Output of a DFT surrogate for known or invented materials (not calculations)

CoPbGeO4 in P6_3 / ML-r²SCAN+U / modulus of elasticity in shear 21 GPa
CrIr3N4 in P-4m2 / ML-DFT-r2SCAN / modulus of elasticity in shear 119 GPa
thortveitite-type cadmium pyrovanadate / ML-DFT-r2SCAN / modulus of elasticity in shear 30 GPa
Rh2Ir2In7Mn2Hf6 in I4/m / ML-DFT-r2SCAN / modulus of elasticity in shear 57 GPa